Estimated by a model fitted to DFT

crystal, theory, remark, result
P63/mmc Tb(10-10) on P4/mbm KAlF4(001), ML-r2SCAN+rVV10, this method failed a lab check: work of separation, interface separation energy 0.4 J/m2
Mg(0001) on Ti-terminated Ti3SiC2(0001), ML-r2SCAN+rVV10, "this method has passed no lab check, and failed one on pairs that react", work of interfacial separation per unit area 2.6 J/m2
NiSb(10-10) deposited on CuAlS2(103), ML-r2SCAN+rVV10, this method failed a lab check: work of separation, interface separation energy 0.7 J/m2
Cmc21 MoP2(010) on Fm-3m Pb(100), ML-r2SCAN+rVV10, -, interface separation energy 1 J/m2
Be(0001) on NiSi(111), ML-r2SCAN+rVV10, "this method has passed no lab check, and failed one on pairs that react", work of interfacial separation per unit area 2.8 J/m2
Sn(110) deposited on Hf2Si(101), ML-r2SCAN+rVV10, -, interface separation energy 2.7 J/m2
Mo2C(010) deposited on Ta2Se3(10-1), ML-r2SCAN+rVV10, -, interface separation energy 1.8 J/m2
P4/mbm YB4(001) on Fm-3m PaN(100), ML-r2SCAN+rVV10, -, interface separation energy 4 J/m2
NiSi3P4(101) deposited on cubic ZnS(110), ML-r2SCAN+rVV10, -, interface separation energy 1.2 J/m2
Ag(110) deposited on AlF3(01-12), ML-r2SCAN+rVV10, this method failed a lab check: work of separation, interface separation energy 0.3 J/m2
YRh2(100) deposited on Re(10-10), ML-r2SCAN+rVV10, -, interface separation energy 4 J/m2
Im-3m Li(100) on Pm-3m HfRu(100), ML-r2SCAN+rVV10, -, interface separation energy 2.6 J/m2
hexagonal Co(0001) deposited on YZn(110), ML-r2SCAN+rVV10, -, interface separation energy 3.3 J/m2
YP(100) deposited on Pd3Te2(021), ML-r2SCAN+rVV10, -, interface separation energy 1.4 J/m2
Pt(001) on Ta-terminated Ta2N(10−11), ML-r2SCAN+rVV10, "this method has passed no lab check, and failed one on pairs that react", work of interfacial separation per unit area 6.1 J/m2
Nb5Se4(100) deposited on TaN(10-10) (P-6m2), ML-r2SCAN+rVV10, -, interface separation energy 0.4 J/m2
TiTc(100) deposited on CuAlTe2(103), ML-r2SCAN+rVV10, this method failed a lab check: work of separation, interface separation energy 2.9 J/m2
Tl(0001) deposited on Zn2V2O7(110), ML-r2SCAN+rVV10, this method failed a lab check: work of separation, interface separation energy 0.5 J/m2
TiC(100) deposited on PtGeSe(010), ML-r2SCAN+rVV10, this method failed a lab check: work of separation, interface separation energy 0.8 J/m2
MoSi2(001) deposited on V3Si(100), ML-r2SCAN+rVV10, -, interface separation energy 4.4 J/m2
Ba2PbO4(110) deposited on ZnSnF6(01-12), ML-r2SCAN+rVV10, -, interface separation energy 1 J/m2
Au(001) on Ti-terminated Ti2GaC(0001), ML-r2SCAN+rVV10, "this method has passed no lab check, and failed one on pairs that react", work of interfacial separation per unit area 4.5 J/m2
Si(110) deposited on CuScO2(11-22), ML-r2SCAN+rVV10, -, interface separation energy 1.9 J/m2
Ce(111) on TiSi(110), ML-r2SCAN+rVV10, "this method has passed no lab check, and failed one on pairs that react", work of interfacial separation per unit area 2.5 J/m2